Estimates for ideal, clean interfaces

surrogate r²SCAN+rVV10 run on CdZnTe2(100) [P-4m2] [zincblende (110)] covered by NdAlO3(10-14) [R-3c] finished: W_sep = 0.65 J/m^2
surrogate r²SCAN+rVV10 run on ZrO2(100) [Pca21] covered by W(100) [Im-3m] (remark: this method failed a lab check: work of separation) finished: W_sep = 2.7 J/m^2
surrogate r²SCAN+rVV10 run on Pnma TiB(001) on P63/mmc Tm(0001) finished: W_sep = 3.75 J/m^2
surrogate r²SCAN+rVV10 run on Fm-3m Ag(110) on P4/nmm LaCuOS(001) (remark: this method failed a lab check: work of separation) finished: W_sep = 1.65 J/m^2
surrogate r²SCAN+rVV10 run on BaZnF4(110) [Cmc21] covered by TaN(100) [Fm-3m] (remark: this method failed a lab check: work of separation) finished: W_sep = 1.21 J/m^2
surrogate r²SCAN+rVV10 run on ThOSe(001) [P4/nmm] covered by InGaAs2(001) [P-4m2] [zincblende (100)] finished: W_sep = 0.74 J/m^2
surrogate r²SCAN+rVV10 run on RbLuO2(10-14) [R-3m] covered by YOF(0001) [R-3m] finished: W_sep = 0.55 J/m^2
surrogate r²SCAN+rVV10 run on V6Si5(010) [Ibam] covered by TiGa3(112) [I4/mmm] finished: W_sep = 3.25 J/m^2
surrogate r²SCAN+rVV10 run on RuAl(110) on TaB(101) (CrB structure) (remark: this method has passed no lab check, and failed one on pairs that react) finished: W_sep = 4.1 J/m^2
surrogate r²SCAN+rVV10 run on ErMg(110) [Pm-3m] covered by PdSb2(110) [Pa-3] finished: W_sep = 2.76 J/m^2
surrogate r²SCAN+rVV10 run on BiF3(010) [Pnma] covered by AuSn4(010) [Ccce] (remark: this method failed a lab check: work of separation) finished: W_sep = 0.3 J/m^2
surrogate r²SCAN+rVV10 run on CaIn2P2(0001) [P63/mmc] covered by NiGe(101) [Pnma] (remark: this method failed a lab check: work of separation) finished: W_sep = 2.19 J/m^2
surrogate r²SCAN+rVV10 run on MoTe2(0001) [P63/mmc] covered by AlPO4(0001) [P3121] finished: W_sep = 0.32 J/m^2
surrogate r²SCAN+rVV10 run on MgGeO3(11-1) [C2/c] covered by NiSi2(111) [Fm-3m] (remark: this method failed a lab check: work of separation) finished: W_sep = 1.43 J/m^2
surrogate r²SCAN+rVV10 run on HgF2(111) [Fm-3m] covered by BaTe(100) [Fm-3m] finished: W_sep = 1.32 J/m^2
surrogate r²SCAN+rVV10 run on I4/mcm Co2B(110) on P63/mmc ScTe(10-10) finished: W_sep = 2.5 J/m^2